Read every value below as a machine-learned estimate of what the stated method would give, not as a calculation or measurement. Some random noise has been added.

We report the surrogate HSE06 pair binding strength (energy by which the neutral pair lies below its separate neutral constituents) for Sb on the O sublattice next to Si at a site normally held by O in bixbyite In2O3 as -0.3 eV.
According to surrogate HSE06, the pair binding strength (energy by which the neutral pair lies below its separate neutral constituents) for one Ti atom in an interstitial position and the O-on-Si substitution side by side in silicon equals 2.60 eV.
The short answer is that the surrogate HSE06 pair binding strength (energy by which the neutral pair lies below its separate neutral constituents) for SiGe, ordered as zinc blende (the real alloy is random) with substitutional N on the Ge site sitting right next to Ru substituting for Ge is 1.7 eV.
Turning to As substituting for Ge at the interface of NiGe on Ge(111) (remark: an idealized interface), the surrogate r2SCAN bulk-to-interface segregation energy amounts to -0.79 eV.
In this work, the segregation energy (energy change on moving the dopant from inside the semiconductor to its most stable interface site) for C at an interstitial site at the interface that Si(111) forms with Pd5In3 (remark: an idealized interface) at the surrogate r2SCAN level is about -1.8 eV.
For the segregation energy (minimum dopant energy over interface sites minus its energy within the semiconductor) of one Nb atom in an interstitial position at the Hf2Ga3/Ge(111) interface (remark: an idealized interface), surrogate r2SCAN yields -3.2 eV.
Based on surrogate HSE06, the pair binding energy (energy of the isolated neutral defects minus that of the neutral pair) for a complex of Ga substituting for Si and the Cr interstitial at nearest-neighbour separation in α-quartz SiO2 is estimated at 6.7 eV.
The surrogate r2SCAN+rVV10 functional places the work of separation (relaxed separated slabs minus the joined interface, per unit area, with the impurity on its preferred side) for the Ni(001)/LiF(110) (rock salt structure) boundary decorated with an amount of O equivalent to 1/3 ML (remark: this method failed a lab check: a work of adhesion's change between two substrates) at 0.75 J/m2.
Using surrogate HSE06, we find that the association energy (energy released on pairing, with all species neutral) for a pair of adjacent defects in Si (Fd-3m) comprising In at a site normally held by Si and the Cd_Si substitutional defect is 0.7 eV.
If you need the binding energy (cost of moving the two defects far apart, all species neutral) for an extra Mn atom between lattice sites in the first coordination shell of the In_Si substitutional defect in 3C-SiC, surrogate HSE06 gives 2.20 eV.
We report the surrogate r2SCAN+rVV10 relaxed film-substrate work of separation for K(110) bonded to tungsten carbide-type MoC(10-11) with 0.67 ML of H in between (remark: this method has passed no lab check, and failed one on pairs that react) as about 0.87 J/m².
In the surrogate r2SCAN description of an interstitial O atom placed at the Lu5Si3-on-Ge(001) interface (remark: an idealized interface), the solute segregation energy (energy with the dopant at its preferred interface site less that with it in the semiconductor) is -4.1 eV.
With exchange and correlation described by surrogate HSE06, the binding energy (separated minus paired, all defects neutral) for substitutional W on the Sr site and Ni at an interstitial site side by side in SrTiO3 is about 2.13 eV.
The entry for the product of a single Cr interstitial falling into an empty O lattice site in rutile TiO2 records the surrogate HSE06 neutral-pair binding energy (positive when the pair is more stable than its separate neutral parts) as about 0.3 eV.
With exchange and correlation described by surrogate r2SCAN+rVV10, the work of separation after relaxation for TiAl(101) deposited over F at 0.15 monolayer coverage on HfO2(110) (polar orthorhombic hafnia structure) (remark: this method failed a lab check: a work of adhesion's change between two substrates) is 1.6 J/m².
Here the binding energy (neutral pair relative to its separate neutral parts, positive if bound) for substitutional B on the Ge site and Li at a site normally held by Ge on neighbouring sites in germanium is given by surrogate HSE06 as about 0.2 eV.
If you need the segregation energy (best interface site versus semiconductor bulk, negative values favour pile-up) for substitutional As at the interface of Si(001) with an overlayer of Mg (remark: an idealized interface), surrogate r2SCAN gives about -0.5 eV.
Here the interstitial detachment energy (cost of moving the added interstitial far from the cluster, all species neutral) for an extra Na atom between lattice sites added to a monovacancy with two Te substituted in its first shell in germanium is given by surrogate HSE06 as about 1.4 eV.
